Machine-learning estimates, not calculations

According to ML-r2SCAN, Pd atom at an interstitial site, q = 0 in HfO2 (monoclinic) has a hopping barrier for long-range diffusion of 2.32 eV.
According to ML-r2SCAN, carbon hopping via vacancies in Ga2O3 in C2/m (β-phase, on Ga's site, paired with a vacancy of Ga, charge -2) has an energy barrier for diffusion (excluding formation) of 3.2 eV.
At the surrogate HSE06 level, vacancy-assisted Ca on Al sites (with V_Al) in the -4 charge state in zinc-blende AlAs shows a migration enthalpy of 2.12 eV.
At the estimated r2SCAN level, the Ag interstitial in the +2 charge state in ZnSe (zinc-blende) shows a migration barrier of 0.39 eV.
At the ML-estimated r2SCAN level, interstitially diffusing Fe in charge state +2 in ZrO2 (monoclinic) shows a migration energy of 3.3 eV.
According to estimated r2SCAN, the Te_Mo-V_Mo pair in Mo in Im-3m (bcc) has a migration barrier of 1.77 eV.
According to ML-predicted HSE06, the As interstitial in charge state +1 in bixbyite Y2O3 has a rate-limiting migration barrier of 1.09 eV.
At the ML-r2SCAN level, interstitial Mn atoms in the +3 charge state in GeO2 in P42/mnm (rutile) shows a kinetic barrier to long-range diffusion of 0.87 eV.
According to ML-predicted r2SCAN, diffusing Sr interstitials in charge state +2 in AlN in P63mc (wurtzite) has a migration barrier of 1.37 eV.
At the surrogate HSE06 level, O migration by the vacancy mechanism in SiC in F-43m (3C, on C's site, paired with a vacancy of C, charge +1) shows a long-range migration barrier of 4.58 eV.
According to surrogate r2SCAN, the Au interstitial [+1] in BeO in P63mc (wurtzite) has a migration energy of 0.64 eV.
According to ML-predicted r2SCAN, Cr_int(+1) in HfZrO4 in Pc (ordered ferroelectric) has a kinetic barrier to long-range diffusion of 2.21 eV.